Surrogate-model predictions for possibly hypothetical materials (not calculations):

[ML-HSE06] MgCo2O4 [Fd-3m]: ion-clamped dielectric constant = 4.67
[ML-r²SCAN] NH4In4Br5 [Cmm2]: electronic contribution to the dielectric constant from r2SCAN = 5.76
[ML-r²SCAN] Ag2CdTiS4 (silver cadmium titanium sulfide) [Cmcm]: ion-clamped dielectric constant = 6.87
[ML-r²SCAN] MgWS4 (magnesium tungsten sulfide) [I-4]: electronic contribution to the dielectric constant from r2SCAN = 4.90
[ML-PBE0] Nd2Al2ZnGa10O22 [Pnma]: ion-clamped dielectric constant = 3.57
[ML-r²SCAN] AlVO4 (aluminium orthovanadate) [Imma]: electronic contribution to the dielectric constant from r2SCAN = 4.70
[ML-HSE06] Sr2Bi2ZnTi3O12 [P43212]: ion-clamped dielectric constant = 4.91
[ML-r²SCAN] Bi6ZnO8(SO4)2 [R-3]: ion-clamped dielectric constant = 4.52
[ML-HSEsol] CaInSbTe [R3m]: ion-clamped dielectric constant = 9.6
[ML-r²SCAN] Ba7Si(BO3)6 [R-3]: ion-clamped dielectric constant = 3.10
[ML-r²SCAN] Mg2Zr(CN2)N2 [P-3m1]: ion-clamped dielectric constant = 5.34
[ML-r²SCAN] NbZn2Sb2Se5F4 [P-1]: electronic contribution to the dielectric constant from r2SCAN = 6.89
[ML-HSE06] HfTiON2 [I4mm]: ion-clamped dielectric constant = 5.58
[ML-r²SCAN] Ba2ZnUO6 [P21/c]: ion-clamped dielectric constant = 4.45
[ML-HSE06] AlGa2Bi3Se9 (aluminum gallium bismuth selenide) [Ama2]: ion-clamped dielectric constant = 8.5
[ML-r²SCAN] Ba2NiSeO6 [Fm-3m]: ion-clamped dielectric constant = 4.91
[ML-r2SCAN and r2SCAN+rVV10] K4ScGa3F16 (potassium scandium gallium fluoride) [P-4]: ion-clamped dielectric constant = 2.06
[ML-HSE06] Ti3MgO8 (titanium magnesium oxide) [C222]: ion-clamped dielectric constant = 4.55
[ML-r2SCAN+U and HSE06] BeSnVF6 [Pmn21]: ion-clamped dielectric constant = 2.53
[ML-r2SCANh] ZnMn4(CN2)5 [P42/mmc]: ion-clamped dielectric constant = 3.94
[ML-HSE06] Sr3NiON2 [P-1]: ion-clamped dielectric constant = 5.05
[ML-r2SCAN+U and HSE06] Hf6TiSnO16 [P-1]: ion-clamped dielectric constant = 4.44
[ML-HSE06] Li2CoGeS4 [Pc]: ion-clamped dielectric constant = 4.66
[ML-r2SCAN and r2SCAN+rVV10] Ag3VSe3S [F-43m]: ion-clamped dielectric constant = 6.33